Estimates from a network trained on simulations for possibly hypothetical materials (not simulated directly):

Formula	Symmetry	Functional	Result
FeCrO4	Cmmm	ML-DFT (r2SCAN)	shear modulus 114 GPa
AgTa2F11	Ibam	ML-DFT (r2SCAN)	hole mass 23 m_e